Formula; Symmetry; Case; Functional; Remark; Result
SrZnC4S4O12F12; I4/m; -; ML-r2SCAN and r2SCAN+rVV10; -; optical permittivity ε_opt 2.1
BaBr₂ (001)/Ni (111) interface; -; -; ML-r2SCAN+rVV10; this method failed a lab check; work of separation W_sep 0.8 J/m2
rhombohedral AuMgBa₂(0001) surface; R3m; -; ML-DFT-r2SCAN; -; vacuum work function 2.5 eV
monoclinic Au₄Ba; C2/m; -; ML-DFT-r2SCAN; -; bare plasma frequency ω_pl 3.8 eV
amorphous Ta65Ti35 oxide; -; -; ML-r2SCAN+rVV10; a learned potential made the glass; Young modulus 98 GPa
hexagonal AlGaBaO₄; P6₃; -; ML-DFT-r2SCAN; -; m_h* 7 m0
W; -; dilute solid solution of zirconium; ML-DFT-r2SCAN; -; impurity solution energy relative to its pure element 0.1 eV
a-S-Si-Sb (27 at.% Si and 18 at.% Sb, balance S); -; -; ML-r2SCAN+D3; a learned potential made the glass; E_form -0.5 eV/atom
Cd16O3S13; P-4m2; -; ML-r2SCAN+rVV10; -; modulus of rigidity 16 GPa
Hf3Ni3Sb4; I-43d; -; ML-DFT-r2SCAN; without LO-TO splitting; highest-frequency Γ mode without LO–TO splitting 273 1/cm
Ta-Fe-Ti metallic glass (34 at.% Fe and 13 at.% Ti, balance Ta); -; -; ML-DFT-r2SCAN; a learned potential made the glass; E_form 0.1 eV/atom
R-3m Pt3Te4(0001) on C2/c YNbO4(010); -; -; ML-r2SCAN+rVV10 with HSE06 band edges; this method failed a lab check; electron Schottky barrier 1.6 eV
monoclinic Mn₂H₁₀Th₂F₁₀P₂; C2/c; neutral H vacancy (V_{H}), H-rich; ML-r2SCAN+rVV10; -; defect formation energy 0.9 eV
monoclinic ZnZr₂Y; P2; -; ML-DFT-r2SCAN; -; modulus of rigidity 37 GPa
monolayer BiOI in contact with NiSi₂ (110); -; -; ML-r2SCAN+rVV10; -; unrelaxed work of separation W_sep 0.3 J/m2
hexagonal AlZnAu₆(0001) surface; P6̄m2; -; ML-r2SCAN+rVV10; -; vacuum work function 5.0 eV